Output of a DFT surrogate

When a N atom occupying an O lattice site in HfTiVO$_{6}$ [No. 102] is calculated with ML-r2SCAN with HSE06 band edges (remark: further charges may be stable), the (0/1−) CTL above the VBM is 1.34 eV. When LiCa$_{2}$TcH$_{6}$ [No. 164] is calculated with ML-r2SCAN, the electron band mass is 1.19 mₑ. When Al3Ga9NiO19 [P3121] is calculated with ML-HSE06, the electronic dielectric constant is 3.44. When the Cu$_{6}$HfIn (11-20) surface [No. 187] is calculated with ML-r2SCAN, the surface energy per unit area is 1.58 J/m2. When the Ta_Ge + Ge_Ta antisite pair in Ta$_{2}$GeS$_{3}$ [No. 36] (charge: 0) is calculated with ML-r2SCAN, the close anti-site pair energy is 4.32 eV. We ran an ML model of a dielectric-dependent hybrid+SOC on AgNbO3/LaAl0.5In0.5O3 on SrTiO3(001) (remark: this method failed a lab check) and found that its conduction band offset E$_{c}$(LaAl$_{0.5}$In$_{0.5}$O$_{3}$) − E$_{c}$(AgNbO$_{3}$) is 3.18 eV. We ran ML-r2SCAN+rVV10 on C3H10CdNO7P [Cc] and found that its electron band mass is 1.08 mₑ. When 6H SiC(0001)B with an YMg(110) [Pm-3m] overlayer is calculated with ML-r2SCAN+rVV10 with HSE06 band edges (remark: this method failed a lab check), the Schottky barrier to the conduction band is 0.92 eV. We ran ML-r2SCAN+rVV10 on InSnSiSb [No. 6] and found that its shear modulus of elasticity is 28.7 GPa. When the Ca$_{0.5}$Pb$_{0.5}$SnO$_{3}$–Ba$_{0.5}$Sr$_{0.5}$TiO$_{3}$ heterointerface (substrate: KTaO$_{3}$(001)) is calculated with an ML model of a dielectric-dependent hybrid+SOC (remark: this method failed a lab check), the valence band offset E$_{v}$(Ca$_{0.5}$Pb$_{0.5}$SnO$_{3}$) − E$_{v}$(Ba$_{0.5}$Sr$_{0.5}$TiO$_{3}$) is 0.41 eV. We ran ML-r2SCAN on AlP(001) with a Bi overlayer and found that its interface energy E$_{int}$ is 0.91 J/m2. We ran ML-r2SCAN+rVV10 on RaHfN$_{2}$ [No. 64] and found that its estimated E$_{g}$ is 1.90 eV. When Ti$_{2}$SbN$_{3}$ [No. 164] is calculated with ML-r2SCAN, the formation energy per atom is -1.14 eV atom⁻¹. When La$_{2}$SiO$_{5}$(10-1) [P2$_{1}$/c] with a TmTl(100) [Pm-3m] overlayer is calculated with ML-r2SCAN+rVV10 with HSE06 band edges (remark: this method failed a lab check; 4f levels left out), the Schottky barrier to the conduction band is 1.19 eV. When PbHf0.75Ti0.25O3/Sr0.5Pb0.5Sn0.25Ti0.75O3 on KTaO3(001) is calculated with an ML model of a dielectric-dependent hybrid+SOC (remark: this method failed a lab check), the valence band offset E$_{v}$(PbHf$_{0.75}$Ti$_{0.25}$O$_{3}$) − E$_{v}$(Sr$_{0.5}$Pb$_{0.5}$Sn$_{0.25}$Ti$_{0.75}$O$_{3}$) is 0.14 eV. When a Bi(0001)/In$_{2}$O$_{3}$(0001) (corundum type) stack is calculated with ML-r2SCAN+rVV10 (remark: this method failed a lab check), the reversible work per unit area to separate the interface into two free surfaces is 0.66 J/m2.